Surrogate-model predictions

tetragonal GeO2(110) grown on tetragonal CdGeAs2(101)
functional: ML-predicted r²SCAN+rVV10
work of separation: 0.68 J/m²

orthorhombic BaPd(010) grown on cubic ScSb(100)
functional: ML-predicted r²SCAN+rVV10
work of separation: 0.89 J/m²

P63/mmc V2AlC(0001) on Pmc21 ScAlN2(100) [wurtzite (11-20)]
functional: ML-predicted r²SCAN+rVV10
remark: this method failed a lab check: work of separation
work of separation: 3.87 J/m²

tetragonal CuInSe2(101) grown on monoclinic ScTaO4(010)
functional: ML-predicted r²SCAN+rVV10
work of separation: 0.47 J/m²